Task: estimate the ML-r²SCAN+U result for CrLa$_2$O$_4$ in C2/c.
Answer: hole effective mass 6 m_e

Q: What does ML-r²SCAN give for Fe$_3$Co$_2$Si$_3$Ir$_9$Rh in P$\bar{3}$m1?
A: The plasma energy is 4.0 eV.

Q: What does ML-r²SCAN give for the (001) surface of AlCrCoSi2 in P4/nmm?
A: The workfunction is 4.1 eV.

Task: estimate the ML-r²SCAN result for AgIrS$_4$ in P2$_1$/c.
Answer: rigidity modulus 49 GPa

Task: estimate the ML-r²SCAN+rVV10 result for Pnma SnS(100) on R-3m KPrO2(0001) (remark: this method failed a lab check).
Answer: work per unit area to separate the interface into two free surfaces 0.3 J m⁻²

Task: estimate the ML-r²SCAN+rVV10 with HSE06 band edges result for cubic MgAl$_2$O$_4$(100)/cubic AlP(110).
Answer: barrier height for holes going from MgAl$_2$O$_4$ to AlP -3.3 eV

Q: What does ML-r²SCAN with HSE06 band edges give for the Zr$_3$Si$_2$/InGaP$_2$(001) contact (remark: this method failed a lab check)?
A: The electron barrier height is 0.8 eV.

Task: estimate the ML-r²SCAN result for Co-In-Ni-Si glass (27 at.% In, 22 at.% Ni and 19 at.% Si, balance Co) (remark: a learned potential made the glass; the modulus is about 15% above a fully relaxed glass's).
Answer: Young's modulus 102 GPa

Q: What does ML-HSE give for RbNaThBr$_6$ in C2/c?
A: The estimated bandgap energy is 5.4 eV.

Q: What does ML-r²SCAN+rVV10 with HSE06 band edges give for Ba(110) in contact with YOF(0001)?
A: The electron barrier height is 1.0 eV.

Q: What does ML-r²SCAN+rVV10 give for amorphous Si-N-Fe (12 at.% N and 7 at.% Fe, balance Si, 2.483 g/cc) (remark: a learned potential made the glass)?
A: The energy of formation ΔE$_f$ is 0.0 eV/atom.

Task: estimate the ML-r²SCAN result for the MgAg/Si(110) contact, with segregated F.
Answer: interfacial energy γ -0.4 J m⁻²

Task: estimate the ML-r²SCAN result for Li4CoH6 in P4/mnc.
Answer: room-temperature resistivity 21 μΩ cm

Task: estimate the ML-r²SCAN result for Sc$_2$(SiN$_2$)$_3$ in C2/m (remark: without LO-TO splitting).
Answer: ω$_{max}$(Γ) 1044 1/cm

Task: estimate the ML-HSE06 with spin–orbit coupling result for the junction between ZnCdSe (Zn content 43.75%) and Cd$_{0.5625}$Mg$_{0.4375}$S$_{0.75}$Se$_{0.25}$, pseudomorphic on Zn$_{0.5}$Cd$_{0.5}$Se(001) (remark: this method failed a lab check).
Answer: barrier height for holes going from Zn$_{0.4375}$Cd$_{0.5625}$Se to Cd$_{0.5625}$Mg$_{0.4375}$S$_{0.75}$Se$_{0.25}$ 0.7 eV

Task: estimate the ML-r²SCAN+rVV10 result for amorphous Se-Ge-Te-Sb (33 at.% Ge, 18 at.% Te and 11 at.% Sb, balance Se) (remark: a learned potential made the glass).
Answer: density 5.0 g/cc